Estimates, from a fitted model

Columns: ML-estimated forbidden gap [eV]; ML-estimated thermal conductivity [W/(m K)]; ML-estimated melting point [K]; ML-estimated modulus of rigidity [GPa]; ML-estimated high-frequency dielectric constant
YMnP4 = 0.41 4.68 1474 73 15
Sn₀.₉₅Eu₀.₀₅O₂ = 4.00 41.4 2064 95 4.0
In0.13Ga0.87P = 2.24 20.8 1499 49.9 9
Cs₂MgGe₃S₈ (space group No. 14) = 3.14 0.82 949 11.0 4.1
Ca₅Bi₂O₁₀ = 2.89 3.61 2029 55 3.9
Si2Ca2O = 0.87 6.2 1593 44.6 9
Ba₃Mg₄Sc₃N₂F₁₇ = 5.22 1.81 1344 40.4 2.5
SrGeN₂ (space group No. 64) = 3.32 6.7 1776 51 4.8
Sr₃Bi₄S₉ = 1.08 0.86 1277 25.4 11
La1.2Sr2.43Ba0.27RuO7.31 = 1.53 1.52 2044 51 4.9
MnSn₇I₂O₁₀F₈ = 2.56 2.28 1154 24.5 3.3
Tl₂.₃La₀.₇AsSe₃ = 1.40 0.336 904 10.7 9
SbSeI3F6 = 2.05 0.89 435 6.4 3.6
Ca₁.₅Eu₀.₀₀₁Mg₀.₄₉₉Si₂O₆ (space group No. 15) = 7.61 3.35 1687 61 2.7
CsSrAsO4 = 5.32 1.58 1537 26.0 2.9
Na₃In₃FeS₇ = 1.95 1.20 1068 17.9 5.1